Fe on Mg's site in MgCdZn2Te4 [I-42m] was studied in ML-r2SCAN+rVV10 with HSE06 band edges (remark: further charges may be stable), where its (+/0) donor level above the valence band equals 0.4 eV.

Within ML-DD-RSH-CAM, Dy(Ca) in CaSi(BO3)2 [R-3] (remark: further charges may be stable; 4f levels left out) is found to have a (+/0) donor level above the valence band of 8.3 eV.

Nb(Hf) in orthorhombic perovskite SrHfO3 [Pnma] was studied in ML-HSE06 hybrid DFT (remark: further charges may be stable), where its (+/0) donor level above the valence band equals 4.2 eV.

N(O) in Mg2Ta3O8S2 [Pnnm] was studied in ML-r2SCAN with HSE06 band edges (remark: further charges may be stable), where its (+/0) donor level above the valence band equals 0.1 eV.

Within ML-DD-RSH-CAM, interstitial Li in Li3NbS4 [P-43m] (remark: further charges may be stable) is found to have a (+/0) donor level above the valence band of 4.1 eV.

Within ML-DD-RSH-CAM, V(Se) in TeSe2 [P3m1] (remark: further charges may be stable) is found to have a (+/0) donor level above the valence band of 0.5 eV.

Within ML-HSE06 hybrid DFT, F(S) in CuCdAlS3 (copper cadmium aluminum sulfide) [Cm] (remark: further charges may be stable) is found to have a (+/0) donor level above the valence band of 1.6 eV.

Within ML-r2SCAN with HSE06 band edges, O(S) in AgPS [Pnma] (remark: further charges may be stable) is found to have a (+/0) donor level above the valence band of 0.1 eV.

Within ML-HSE06 hybrid DFT, Ru(i) in CaSe (calcium selenide) [P63mc] (remark: further charges may be stable) is found to have a (+/0) donor level above the valence band of 1.7 eV.

S(Zn) in ZnS (zinc sulfide) [F-43m] was studied in ML-DD-RSH-CAM (remark: further charges may be stable), where its (+/0) donor level above the valence band equals 1.2 eV.

Within ML-r2SCAN with HSE06 band edges, V vacancy in Sr5TaVN6 [R-3m] (remark: further charges may be stable) is found to have a (+/0) donor level above the valence band of 0.8 eV.

Cl(O) in AuOF [R-3] was studied in ML-r2SCAN with HSE06 band edges (remark: further charges may be stable), where its (+/0) donor level above the valence band equals 2.2 eV.

F(i) in ZnBi2F8 (zinc bismuth fluoride) [P21/c] was studied in ML-HSE06 hybrid DFT (remark: further charges may be stable), where its (+/0) donor level above the valence band equals 0.8 eV.

Within ML-HSE06 hybrid DFT, F(O) in Na4GeO4 [Cmcm] (remark: further charges may be stable) is found to have a (+/0) donor level above the valence band of 3.7 eV.

Sb on Ge's site in Ba2MgGe2O7 [P-421m] was studied in ML-r2SCAN with HSE06 band edges (remark: further charges may be stable), where its (+/0) donor level above the valence band equals 3.4 eV.

Within ML-HSE06 hybrid DFT, interstitial Cd in Cd2PaNpO8 [Cmmm] (remark: further charges may be stable) is found to have a (+/0) donor level above the valence band of 2.0 eV.

Te(O) in LiCl·H2O [Cmcm] was studied in ML-DD-RSH-CAM (remark: further charges may be stable), where its (+/0) donor level above the valence band equals 3.6 eV.

Within ML-r2SCAN with HSE06 band edges, Mo(V) in V2O3(SeO4)2 [C2/c] (remark: further charges may be stable) is found to have a (+/0) donor level above the valence band of 2.6 eV.

F(S) in CuNiB2AsS6 [P1] was studied in ML-r2SCAN with HSE06 band edges (remark: further charges may be stable), where its (+/0) donor level above the valence band equals 1.0 eV.

Within ML-HSE06 hybrid DFT, S(i) in Au3VS4 (gold vanadium sulfide) [P-43m] (remark: further charges may be stable) is found to have a (+/0) donor level above the valence band of 0.1 eV.

Within ML-HSE06 hybrid DFT, Sr(Ag) in AgGaSe2 (silver gallium selenide) [I-42d] (remark: further charges may be stable) is found to have a (+/0) donor level above the valence band of 1.4 eV.

Si(i) in Lu2HgSiO6 [P42/nnm] was studied in ML-HSE06 hybrid DFT (remark: further charges may be stable), where its (+/0) donor level above the valence band equals 2.7 eV.

Within ML-HSE06 hybrid DFT, O(i) in ordered Mg0.25Zn0.75O [I-42m] (remark: further charges may be stable) is found to have a (+/0) donor level above the valence band of 0.6 eV.

Y(Ca) in Sr2Ca3CuGeS8 [R-3] was studied in ML-HSE06 hybrid DFT (remark: further charges may be stable), where its (+/0) donor level above the valence band equals 1.5 eV.

Ni on Li's site in C2H8B2F6LiNO [Cmcm] was studied in ML-r2SCAN with HSE06 band edges (remark: further charges may be stable), where its (+/0) donor level above the valence band equals 5.0 eV.

Within ML-r2SCAN with HSE06 band edges, Li(Te) in LiBTeO5 [P-1] (remark: further charges may be stable) is found to have a (+/0) donor level above the valence band of 1.1 eV.

Within ML-r2SCAN with HSE06 band edges, N(i) in Ba4NpNCl3F6 [P21/m] (remark: further charges may be stable) is found to have a (+/0) donor level above the valence band of 1.3 eV.

C(O) in Ba2P2WO9 [P21] was studied in ML-HSE06 hybrid DFT (remark: further charges may be stable), where its (+/0) donor level above the valence band equals 1.0 eV.

Sb(Sn) in Sr-Sn compound Sr2Sn [Pnma] was studied in ML-DD-RSH-CAM (remark: further charges may be stable), where its (+/0) donor level above the valence band equals 0.6 eV.

Within ML-HSE06 hybrid DFT, V(F) in LaF3 (lanthanum fluoride) [P63/m] (remark: further charges may be stable) is found to have a (+/0) donor level above the valence band of 7.3 eV.

Within ML-r2SCAN+rVV10 with HSE06 band edges, H(i) in SnSe2 (tin selenide) [P-3m1] (remark: further charges may be stable) is found to have a (+/0) donor level above the valence band of 1.3 eV.

Within ML-DD-RSH-CAM, Cl(S) in uzonite (As4S5) (remark: further charges may be stable) is found to have a (+/0) donor level above the valence band of 1.6 eV.